# A fitted model's guesses for known or invented materials

Sn8Se7S(0 0 1) surface (space group P-1, no. 2), from the bulk band edges / ML-HSE06 / valence band maximum below the vacuum level 4.76 eV
amorphous Sb13Si13Se54S20 / an ML model of a learned potential / specific mass 3.73 g/cm³
CaSrO4 (space group P1, no. 1) / ML-r²SCAN / compression modulus 81 GPa
LuSrKH6 (space group P-6m2, no. 187) / ML-HSE06 / estimated energy band gap 3.85 eV
CoLuBiO6 (space group Pmna, no. 53) / ML-r²SCAN / E_f -1.72 eV atom⁻¹
Ir2AcSi2(0 1 3) surface (space group P2_1/c, no. 14) / ML-r²SCAN / E_vac − EF 3.77 eV
zircon-type LaPO4, vacancy on the oxygen sublattice / ML-r²SCAN with HSE06 band edges (remark: further charges may be stable) / (0/+1) donor level above the valence band 2.64 eV
Hf5Te4(110) deposited on δ-NbN(100) / ML-r²SCAN+rVV10 (remark: this method failed a lab check) / work of separation 1.26 J/m^2
Th6Mg3N8 (space group P-31m, no. 162) / ML-r²SCAN, quasi-harmonic to first order / direction-averaged linear expansion coefficient αL(300 K) computed with the r2SCAN functional 8.1 10⁻⁶/K
In0.125Ga0.875As0.125Sb0.875–GaAs heterointerface, coherently strained to (001)-oriented In0.5Ga0.5Sb / ML-HSE06+SOC (remark: this method failed a lab check) / band offset VBM(In0.125Ga0.875As0.125Sb0.875) − VBM(GaAs) 0.11 eV
melt-quenched amorphous Si0.61Al0.31Sr0.08O1.489N0.184 / ML-r²SCAN (remark: a learned potential made the glass) / energy of formation (E_form) -2.78 eV atom⁻¹
Cd3MgO4 (space group P-43m, no. 215), hydrogen in an interstitial position / ML-HSE06 (remark: further charges may be stable) / (0/+1) donor level above the valence band 1.82 eV